# Approximate values from a learned model (not first-principles results)

Bi1 Te3 Y1 in P21/m, at 300 K by ML-r²SCAN+rVV10 => Λ_median of heat-carrying phonons 34 nm
Mg5 Se12 Sn3 Sr4 in P-1, at 300 K by ML-r²SCAN+rVV10 => Λ_median of heat-carrying phonons 11 nm
Ba7 F12 I2 in P-6, at 300 K by ML-r²SCAN => Λ_median of heat-carrying phonons 13 nm
O6 Pt1 Sr1 Te1 in P312, at 300 K by ML-r²SCAN => Λ_median of heat-carrying phonons 39 nm
H3 Mo1 Na3 O3 in R3, at 300 K by ML-r²SCAN => Λ_median of heat-carrying phonons 16 nm
SrZrTeO6 in P312, at 300 K by ML-r²SCAN => Λ_median of heat-carrying phonons 25 nm
Sr4Au4O11 in P1, at 300 K by ML-r²SCAN => Λ_median of heat-carrying phonons 32 nm
Ga8PAs7 in F-43m, at 300 K by ML-r²SCAN => Λ_median of heat-carrying phonons 309 nm
Mn1 Se4 Sn3 in C2, at 300 K by ML-r²SCAN => Λ_median of heat-carrying phonons 8 nm
BaSr3Si2 in Pmn21, at 300 K by ML-r²SCAN => Λ_median of heat-carrying phonons 17 nm
In2BP in I-42d, at 300 K by ML-r²SCAN => Λ_median of heat-carrying phonons 281 nm
HgMgZn2Se4 in I-42m, at 300 K by ML-r²SCAN => Λ_median of heat-carrying phonons 44 nm
Li2MgSnTe4 in P-42m, at 300 K by ML-r²SCAN+rVV10 => Λ_median of heat-carrying phonons 57 nm
Ag2CoCl4 in Pnma, at 300 K by ML-r²SCAN+U => Λ_median of heat-carrying phonons 7 nm
Mg1 O6 Pd1 Pt2 in Cmmm, at 300 K by ML-r²SCAN+U => Λ_median of heat-carrying phonons 132 nm
zinc iodide (ZnI2) in I41/acd, at 300 K by ML-r²SCAN+rVV10 => Λ_median of heat-carrying phonons 13 nm
Ba1 O5 Te2 in P21/c, at 300 K by ML-r²SCAN => Λ_median of heat-carrying phonons 14 nm
Ag2SiO3 in Cmc21, at 300 K by ML-r²SCAN => Λ_median of heat-carrying phonons 4 nm
Ba2 Cs5 Sb10 Sr1 in P-3m1, at 300 K by ML-r²SCAN+rVV10 => Λ_median of heat-carrying phonons 13 nm
ScSnWO6 in P42nm, at 300 K by ML-r²SCAN+U => Λ_median of heat-carrying phonons 76 nm
Bi2 Cu2 Ga8 O17 in Pmn21, at 300 K by ML-r²SCAN => Λ_median of heat-carrying phonons 23 nm
In2 K1 O6 Ta1 in C2/m, at 300 K by ML-r²SCAN => Λ_median of heat-carrying phonons 31 nm
Cd1 F10 O4 Sb2 Sr1 Zn2 in I-4, at 300 K by ML-r²SCAN => Λ_median of heat-carrying phonons 8 nm
Co1 Se4 Y2 in Fd-3m, at 300 K by ML-r²SCAN+rVV10 => Λ_median of heat-carrying phonons 89 nm